A fitted model's guesses for materials that may not exist:

monolayer HfSe2 on Bi(01-12) by ML-r2SCAN+rVV10 → unrelaxed work of separation W_sep 0.3 J/m^2
BeTe in P63mc, I on Te's site, in the growth that favours it most by ML-r2SCAN with HSE06 band edges (remark: further charges may be stable) → formation energy with the Fermi level at midgap 1.6 eV
ordered Ba0.75Sr0.25Ra2F6 in P1 by ML-r2SCAN meta-GGA → bulk modulus B 56 GPa
orthorhombic In4Se3 (010) on top of rhombohedral BiI3 (01-12), lattice match 2 by ML-r2SCAN+rVV10 with HSE06 band edges → valence band offset of the film with respect to the substrate 1.7 eV
stack with a mixed oxide of silver (75%) and gallium (25%) between amorphous SiO2 and amorphous HfO2 by ML-r2SCAN meta-GGA (remark: a learned potential made the glass; this method failed a lab check; the HfO2 is largely crystalline) → change in threshold voltage -0.80 V
ordered GeTe0.75Se0.25 in P6_3mc by ML-r2SCAN+rVV10 → shear modulus μ 22 GPa
VP (vanadium phosphide) in Fm-3m by ML-PBEsol+SOC → ρ(300 K) 37 micro-ohm cm
C8H5NO in Cmmm by ML-r2SCAN meta-GGA → static k value 4.0
Zn-Si-Ti-W-O glass (cation ratio Zn:Si:Ti:W = 63:16:12:9) by ML-r2SCAN meta-GGA (remark: a learned potential made the glass) → static k value 13
Ba12Sr3In in P4/mmm by ML-r2SCAN meta-GGA → bulk modulus B 10 GPa
BL TaNi2Se3 by ML-r2SCAN+rVV10 (remark: this method failed a lab check) → ideal work of separation 0.34 J/m^2
MoMn2LiO4 in I4/mmm by ML-r2SCAN+U and HSE06 → electronic part of the relative permittivity (ε_el) 5.3